Surrogate-model predictions for possibly hypothetical materials (not simulated directly)

[ML-r²SCAN+rVV10 with HSE06 band edges] tetragonal ZrO2 (100)/cubic BaSnO3 (110) junction, lattice match 4: valence band offset (ZrO2 relative to BaSnO3) = 0.03 eV
[ML-r²SCAN+rVV10] Mo-terminated Mo2B (001)/Nb (110) interface (remark: this method failed a lab check): work of separation = 5.06 J/m^2
[ML-HSE06] triclinic C10H24Cl4CuCo4S2 (P-1): predicted band-gap energy = 2.94 eV
[ML-r²SCAN] orthorhombic FeMnCa4F12 (Cmc2_1): electronic part of the relative permittivity (ε_el) = 2.32
[ML-DD-RSH-CAM] Hf3ZrS8 (R-3m), Ir on Hf's site (remark: further charges may be stable): (0/-1) level relative to the valence band maximum = 1.06 eV
[ML-r²SCAN] Li10Se4S (R-3m), (0001) surface, from the bulk band edges: ionization potential (IP) = 4.43 eV
[ML-HSE06] monoclinic MnBi12O20 (100) surface (C2), from the bulk band edges: ionization potential (IP) = 5.49 eV
[ML-HSE06] trigonal IrPdLiF6 (P-31c): predicted band-gap energy = 2.57 eV
[ML-HSE06] SrCa2P2 (P-3m1), Ni on Sr's site (remark: further charges may be stable): (0/-1) level relative to the valence band maximum = 1.21 eV
[ML-r²SCAN+rVV10] La2Cu3Sn3PdSe9 (P-31c) (remark: without LO-TO splitting): highest optical phonon frequency at Γ = 216 cm^-1
[ML-r²SCAN+rVV10] hexagonal NbAu2 (10-10)/hexagonal MoS2 (0001) interface (remark: this method failed a lab check): work of separation = 1.85 J/m^2
[ML-r²SCAN+rVV10 with HSE06 band edges] X1-La2SiO5 (100)/trigonal Ag2BaS2 (0001) junction: valence band offset (La2SiO5 relative to Ag2BaS2) = -1.61 eV
[ML-r²SCAN+rVV10] MgSi3Sb2Se10 (Pmm2): predicted band-gap energy = 1.37 eV
[ML-PBEsol+U] cubic Nd3YGe3PdO14 (P2_13) (remark: without LO-TO splitting): highest optical phonon frequency at Γ = 786 cm^-1
[ML-r²SCAN+U] trigonal CoCrTl3KF11 (P-31m) (remark: without LO-TO splitting): highest optical phonon frequency at Γ = 583 cm^-1
[ML-HSE06] Zn2WO4 (C2/c), interstitial Cu (remark: further charges may be stable): (0/-1) level relative to the valence band maximum = 1.65 eV
[ML-PBEsol] orthorhombic Cu2Sr2O5 (Pbam), neutral O-site vacancy (V(O)), O-rich limit: E_f = 0.40 eV
[ML-r²SCAN] monoclinic Al16Mg3Y3La2 (C2/m): shear modulus = 51 GPa
[ML-r²SCAN] monoclinic Au5Rh3Ga2VZr (C2/m): ω_p = 2.85 eV
[ML-r²SCAN+rVV10] tetragonal Ac5BaSb2Te4 (P4/mmm): ω_p = 3.44 eV
[ML-r²SCAN] Ba3Si2 (Fmm2): incompressibility = 25.5 GPa
[ML-r²SCAN] cubic Hg12Mg (Im-3): incompressibility = 32.4 GPa
[ML-r²SCAN] orthorhombic Zn2Si2SbP3 (P222_1): static dielectric constant κ = 12.3
[ML-r²SCAN+rVV10] Ga20S34Te46 glass (remark: a learned potential made the glass): mass density = 4.65 g/cm³